Predictions of a model fitted to DFT for known or invented materials.

1. Ru (P63/mmc), dilute-limit Sr incorporation: ML-r2SCAN enthalpy of solution from the pure element 4.82 eV
2. lutetium-germanium-selenium-sulfur glass (36 at.% Lu, 7 at.% Ge, 47 at.% Se and 10 at.% S): ML-r²SCAN+rVV10 (remark: a learned potential made the glass) mass density 7.55 g/cm^3
3. Fm-3m KI(110) on P63mc CdS(0001)A: ML-r²SCAN+rVV10 with HSE06 band edges valence band discontinuity ΔEv (positive if higher in the film) -0.53 eV
4. Rh6PdH8 (Fm-3m): ML-HSE06 predicted energy band gap 0.00 eV
5. Y3HfNb3ZnF24 (Cc), Zn/Hf site exchange, charge: 0: ML-r²SCAN+rVV10 total energy change on exchanging the positions of two nearby atoms 1.02 eV
6. P63/mmc molybdenum ditelluride (0001) on Pnma barium carbonate (100): ML-r²SCAN+rVV10 (remark: this method failed a lab check) work per unit area to separate the interface into two free surfaces 0.30 J m-2
7. SnP2N4 (Cmm2), Si_P center: an ML model of the study of a defect (r²SCAN+rVV10, against HSE06's band edges, with one trapped carrier's self-interaction removed) (remark: further charges may be stable) energy of formation of the defect with the Fermi energy at the gap centre, in the growth limit that favours it 0.50 eV
8. KMgSb3O9 (P-6c2), Mg on K's site: ML-HSE06 (remark: further charges may be stable) (0/1-) acceptor level above the valence band 3.93 eV
9. GaP0.875Sb0.125/In0.5Al0.5P on Si0.5Ge0.5(001): ML-HSE06+SOC (remark: this method failed a lab check) valence band discontinuity ΔEv (positive if higher in the first layer) 0.56 eV
10. F-43m ZnTe(110) on P212121 BaSiO3(001): ML-r²SCAN+rVV10 with HSE06 band edges valence band discontinuity ΔEv (positive if higher in the film) 2.61 eV
11. Hg0.1875Cd0.8125S0.75Te0.25/In0.375Al0.625Sb on InP(001): ML-HSE06+SOC (remark: this method failed a lab check) conduction band discontinuity ΔEc (positive if higher in the second layer) 1.01 eV
12. Si2Se (P21212), temperature: 300: ML-r²SCAN+rVV10 isotope-pure κph at T = 300 K, averaged over directions (BTE, r2SCAN) 13.9 W m⁻¹ K⁻¹
13. Cd2HgSeS2O12 (Cmcm): ML-r²SCAN+U predicted energy band gap 2.67 eV
14. La21.6Si18.4O41.4N18.6 glass: an ML model of a learned potential mass density 4.99 g/cm^3
15. interface of GaAs0.3125Sb0.6875 with In0.75Al0.1875Ga0.0625As grown on GaSb(001): ML-HSE06+SOC (remark: this method failed a lab check) conduction band discontinuity ΔEc (positive if higher in the second layer) -0.31 eV
16. BeCd2Se3 (010) surface (Cc), from the bulk band edges: ML-HSE06 IP 6.28 eV
17. La3NO3 (Pnma): ML-r2SCAN static relative permittivity 32.0
18. Zn3Sn3Sb11As7 (110) surface (C2/c): ML-r2SCAN surface energy γ 0.41 J m-2
19. Zr (Im-3m), dilute-limit Ti incorporation: ML-r2SCAN enthalpy of solution from the pure element 0.34 eV
20. LaBiO2Br2 (P4mm): ML-r2SCAN optical dielectric constant calculated with r2SCAN 5.30
21. bilayer In2Se5: ML-r²SCAN+rVV10 (remark: this method failed a lab check) energy per unit area required to separate the layers 0.317 J m-2
22. YGaS3 (100) surface (Pnma): ML-r²SCAN+rVV10 IP 6.34 eV
23. ordered Ba0.25Sr0.75TiO3 (11-3) surface (P1): ML-r2SCAN IP 6.11 eV
24. HfTa2C3 (Immm), V_C[0] center, C-rich conditions: ML-r2SCAN energy of formation 0.71 eV
25. NaSnNbO5 (C2/c), (110) surface: ML-r2SCAN IP 6.56 eV
26. Sc8Ti7N14 (C2/m), neutral N vacancy, N-rich: ML-r2SCAN energy of formation 3.66 eV
27. C12H16Rb2N12O16Zn (C2/m): ML-r²SCAN+rVV10 mh* 16.8 m0
28. MnBe3 (100) surface (Pm-3m): ML-r2SCAN surface energy γ 2.63 J m-2
29. S9H10Cl2N2 (P-1): ML-r²SCAN+rVV10 electron effective mass 3.2 m0
30. SnI4 (100) surface (I-42m): ML-r2SCAN surface energy γ 0.03 J m-2
31. Pm-3m MgAu(100) on F-43m gallium phosphide (100), coincidence cell 2: ML-r²SCAN+rVV10 (remark: this method failed a lab check) work per unit area to separate the interface into two free surfaces 1.97 J m-2
32. germanium-silicon-arsenic glass (12 at.% Ge, 8 at.% Si and 80 at.% As): an ML model of a learned potential mass density 4.45 g/cm^3